Properties predicted by machine learning for possibly hypothetical materials (not calculations).

[ML-r2SCAN with HSE06's shift] amorphous hafnium yttrium lanthanum oxide (Y/(Hf+Y+La) = 0.36, La/(Hf+Y+La) = 0.1) (remark: a learned potential made the glass; this method failed a lab check): estimated E_Tauc = 5.50 eV
[ML-r2SCAN meta-GGA] FeB2Se4 (space group I-4): hole eff. mass = 3.7 m_0
[ML-r2SCAN+rVV10 with HSE06 band edges] Ir(001) on YOF(0001) (rhombohedral oxyfluoride structure): n-type Schottky barrier height = 4.03 eV
[ML-r2SCAN+rVV10 with HSE06 band edges] film of TlSbTe2(0001) on Cu3TaSe4(100): Ev(TlSbTe2) - Ev(Cu3TaSe4) = 1.31 eV
[ML-HSE06 hybrid DFT] Mg1 O4 Zn3 (space group No. 8), F(O) center (remark: further charges may be stable): (+1/0) defect level above the top of the valence band = 3.06 eV
[an ML model of the study of adsorption in HSE06 (starting from r2SCAN's structures)] In6 Mg1 Ru5 (space group No. 71), (103)-oriented surface: S adsorption energy (HSE06) = -1.90 eV
[ML-r2SCAN meta-GGA] Cu3 Pt2 Ti4 (space group No. 164): free-carrier plasma frequency = 2.52 eV
[ML-r2SCAN+rVV10] As0.32Se0.31Sb0.24Te0.13 glass (remark: a learned potential made the glass): formation energy = -0.01 eV/atom